Predictions of a model fitted to DFT for possibly hypothetical materials (not calculations).

| Formula | Space group | Case | Functional | Remark | Result |
|---|---|---|---|---|---|
| melt-quenched amorphous aluminum-antimony-selenium (35 at.% Al, 27 at.% Sb and 38 at.% Se) | - | - | ML-r²SCAN+rVV10 | a learned potential made the glass | gravimetric density 4.51 g/cm3 |
| amorphous Ge40Sb21Se39 | - | - | ML-r²SCAN+rVV10 | a learned potential made the glass | gravimetric density 5.12 g/cm3 |
| GaAsO₄ | P3₁21 | Mg_{Ga} center, at the defect's most favorable μ limit | ML-r²SCAN with HSE06 band edges | further charges may be stable | defect formation enthalpy with the Fermi energy at midgap 1.58 eV |
| orthorhombic HfTe₅ (010)/cubic Fe₃Si (110) junction | - | - | ML-r²SCAN+rVV10 | this method failed a lab check | work of interfacial separation 1.15 J m-2 |
| Sc2Ti2Zn2SnO10 | P21 | - | ML-r²SCAN0 | - | electronic dielectric constant 4.44 |
| melt-quenched amorphous Ta-Si-O (cation ratio Ta:Si = 60:40) | - | - | ML-r²SCAN | a learned potential made the glass | estimated band gap including tail states 3.88 eV |
| hafnium copper telluride Hf₆CuTe₂ | Amm2 | - | ML-r²SCAN | - | formation enthalpy -0.40 eV/atom |
| SiSe2 | Ibam | P on Si's site | ML-DD-RSH-CAM | further charges may be stable | acceptor level (-1/0) above Ev 2.20 eV |
| Na2PuSe2S | C2/m | (100) surface | ML-r²SCAN | - | specific surface energy 0.33 J m-2 |
| Ti-Cu-Au compound Ti₃CuAu₂ | Pmma | - | ML-r²SCAN | - | formation enthalpy -0.32 eV/atom |
| tetragonal Y₂BiO₂ (001)/orthorhombic AlO₂H (100) interface | - | - | ML-r²SCAN+rVV10 with HSE06 band edges | this method failed a lab check | n-type SBH 2.65 eV |
| Al impurity in W at T = 550 K | - | - | ML-r²SCAN | - | Gibbs energy of GB segregation -0.56 eV |